Approximate values from a learned model for real and hypothetical materials.

Crystal  Symmetry  Case  Method  Remark  Result
Sr2GaSbS5  Pnma  -  ML-r2SCAN  -  electronic contribution to the dielectric constant from r2SCAN 5.79
GaInN2  I-42d  nitrogen-on-indium antisite defect  ML-HSE06  further charges may be stable  charge-state transition level (0/+) referenced to the VBM 1.27 eV
Pt63Hf13N8H16 glass (2.025 g/cc)  -  -  ML-r2SCAN+rVV10  a learned potential made the glass  Young's modulus (Y) 114 GPa
MgHo2Se4  Fd-3m  -  ML-r2SCAN  -  static dielectric constant κ 12.5
amorphous Si47Sr30Al23 oxide  -  -  ML-r2SCAN  a learned potential made the glass  estimated Eg including tail states 4.34 eV
LiGaO2  R-3m  lithium vacancy hopping, ion charge: 1, path: the easiest  ML-r2SCAN on a learned potential's paths  -  migration energy 0.54 eV
(In2O3)0.455(Ga2O3)0.171(SnO2)0.26(ZnO)0.114 glass  -  -  ML-r2SCAN+rVV10  a learned potential made the glass  ρ 6.48 g/cc
GaP/CdSe on InP(001)  -  -  ML-HSE06+SOC  this method failed a lab check  CBO (CdSe relative to GaP) -0.41 eV
RbIn4As3Te2  P-1  barium-for-rubidium substitution, in the growth regime where the defect forms most readily  ML-r2SCAN+rVV10 with HSE06 band edges  further charges may be stable  ΔHf (EF = E_VBM + Eg/2) 0.02 eV
β-In(IO3)3  -  300 K  ML-r2SCAN  -  isotopically pure κph 1.49 W m-1 K-1
Pnma CaZrO3(001) on P21/c NdPO4(001)  -  -  ML-r2SCAN+rVV10 with HSE06 band edges  4f levels left out  VBO (CaZrO3 relative to NdPO4) 0.65 eV
β-YF3-type YF3 (010)/Sb (0001) interface  -  -  ML-r2SCAN+rVV10  this method failed a lab check  work of separation (WoS) 0.21 J/m2
Fe46C27O6H21 glass (2.116 g/cc)  -  -  ML-r2SCAN+rVV10  a learned potential made the glass  formation energy E_f 0.22 eV per atom
Cu2Ga2SeO3  P-1  selenium monovacancy, in the growth regime where the defect forms most readily  ML-r2SCAN with HSE06 band edges  further charges may be stable  ΔHf (EF = E_VBM + Eg/2) 1.87 eV
4H-SiC/a-P0.6Zn0.4O1.9 interface  -  -  ML-r2SCAN with hybrid band edges  a learned potential made the glass; this method failed a lab check  CBO (P0.6Zn0.4O1.9 relative to 4H-SiC) 2.65 eV
FrK2Tl3Br6  P-62m  -  ML-r2SCAN+rVV10  -  E_f -1.44 eV per atom
Hf0.6La0.4O0.554N0.831 glass  -  -  ML-r2SCAN+rVV10  a learned potential made the glass  Young's modulus (Y) 110 GPa
K2Li2US4  C2/m  -  ML-DD-RSH-CAM with spin-orbit coupling  -  estimated band gap 3.44 eV
SrAu2O6  P-31m  -  ML-r2SCAN, quasi-harmonic to first order  -  average linear CTE at 300 K (r2SCAN) 6.5 ppm/K
Sc2NbCo6  P6/mmm  -  ML-r2SCAN  -  plasma frequency 2.70 eV
CsNb(AsO4)2  C2/m  -  ML-r2SCAN  -  static dielectric constant κ 12.1
LiAsV2O7  P-1  -  ML-r2SCAN  -  E_f -2.21 eV per atom
half-Heusler YPtSb (110)/cubic Rb2TeCl6 (111)  -  -  ML-r2SCAN+rVV10  this method failed a lab check  work of interfacial separation 0.79 J/m2
monolayer ZrSe3 on Sn(101)  -  -  ML-r2SCAN+rVV10 with HSE06 band edges  this method failed a lab check  electron barrier height 0.37 eV